# Estimates from a network trained on simulations for materials that may not exist (not first-principles results)

We ran ML-HSE06 + SOC on the Ga0.0625In0.9375As/Ga0.375Al0.625Sb heterojunction, strained to In0.875Al0.125As (001) (remark: this method failed a lab check) and found that its electron barrier from the first layer into the second is 1.30 eV. When TiMoNiAl2B2 (0001) (P3m1) is calculated with ML-RPBE, the adsorption energy of Cl by RPBE is -1.47 eV.